Machine-learning estimates, not calculations

hexagonal PtSn(10$\bar{1}$0)/tetragonal Pt$_{2}$Si(101) stack by ML-estimated r2SCAN+rVV10 → ideal work of separation (W$_{sep}$) 1.84 J m-2
cubic Ir(100)/orthorhombic Ti$_{6}$Ge$_{5}$(010) stack by ML-estimated r2SCAN+rVV10 → ideal work of separation (W$_{sep}$) 5.17 J m-2
monoclinic MoO$_{2}$(010)/hexagonal YSi$_{2}$(10$\bar{1}$1) stack by ML-estimated r2SCAN+rVV10 → ideal work of separation (W$_{sep}$) 1.65 J m-2
cubic InTe(100)/tetragonal CuGaS$_{2}$(110) stack by ML-estimated r2SCAN+rVV10 (remark: this method failed a lab check: work of separation) → ideal work of separation (W$_{sep}$) 0.5 J m-2
cubic Au(111)/cubic YPd$_{3}$(111) stack by ML-estimated r2SCAN+rVV10 → ideal work of separation (W$_{sep}$) 2.99 J m-2
trigonal TiSe$_{2}$(0001)/hexagonal NbB$_{2}$(0001) stack by ML-estimated r2SCAN+rVV10 → ideal work of separation (W$_{sep}$) 2.54 J m-2
monoclinic NbTe$_{2}$(20$\bar{1}$)/orthorhombic BaSiO$_{3}$(001) stack by ML-estimated r2SCAN+rVV10 (remark: this method failed a lab check: work of separation) → ideal work of separation (W$_{sep}$) 0.31 J m-2
tetragonal Nb$_{5}$Si$_{3}$(110)/cubic Ta(110) stack by ML-estimated r2SCAN+rVV10 → ideal work of separation (W$_{sep}$) 4.33 J m-2
monoclinic ScNbO$_{4}$(010)/monoclinic MgWO$_{4}$(010) stack by ML-estimated r2SCAN+rVV10 → ideal work of separation (W$_{sep}$) 1.76 J m-2
cubic Pt(111)/cubic GeTe(110) stack by ML-estimated r2SCAN+rVV10 (remark: this method failed a lab check: work of separation) → ideal work of separation (W$_{sep}$) 2.25 J m-2
hexagonal Be(10$\bar{1}$0)/cubic TbZn(100) stack by ML-estimated r2SCAN+rVV10 → ideal work of separation (W$_{sep}$) 2.9 J m-2
orthorhombic Fe$_{3}$Al$_{2}$Si$_{4}$(010)/4H SiC(11$\bar{2}$0) stack by ML-estimated r2SCAN+rVV10 (remark: this method failed a lab check: work of separation) → ideal work of separation (W$_{sep}$) 2.49 J m-2